Estimates from a network trained on simulations for known or invented materials:

ML-r2SCAN+rVV10 run on Ba₃AlS₄ (P6₃mc) finished: hole eff. mass = 1.7 m0
ML-r2SCAN+rVV10 run on TaSe₂Cl₂ (P-1) finished: hole eff. mass = 2.4 m0
ML-r2SCAN run on PbAg₂Ge₂O₇ (P3) finished: hole eff. mass = 6 m0
ML-r2SCAN run on Rb2IrF6 (P-3m1) finished: hole eff. mass = 22 m0
ML-r2SCAN+rVV10 run on KRb7In8O16 (Cmmm) finished: hole eff. mass = 2.4 m0
ML-r2SCAN+U run on CoAlBO₄ (Pnma) finished: hole eff. mass = 9 m0
ML-r2SCAN+rVV10 run on NaVCl₆ (C2/c) finished: hole eff. mass = 3.1 m0
ML-r2SCAN run on Sr4Ce4O11(O2) (Pm) finished: hole eff. mass = 4 m0
ML-r2SCAN+rVV10 run on ordered K₁.₅Na₀.₅MgSiO₄ (P-4) finished: hole eff. mass = 8 m0
ML-HSE06 with spin-orbit coupling where it matters, averaged at 300 K, over all directions run on LaAgLiGeS₄ (C2), carriers: holes finished: direction-averaged hole mass from HSE06 = 0.8 m0
ML-r2SCAN+rVV10 run on Cs₂GdYSe₄ (P-3m1) finished: hole eff. mass = 1.0 m0
ML-r2SCAN run on K₂RaNb₂O₇ (C2/m) finished: hole eff. mass = 3 m0
ML-r2SCAN+rVV10 run on Rb2Ba(CO3)2 (R-3m) finished: hole eff. mass = 2.9 m0
ML-r2SCAN run on Na2ZrAg2SnF12 (P42/mnm) finished: hole eff. mass = 13 m0
ML-r2SCAN+rVV10 run on AgNpSe₂ (P2₁/c) finished: hole eff. mass = 1.0 m0
ML-r2SCAN+U run on Na3Ni7P10H3O35 (C2) finished: hole eff. mass = 15 m0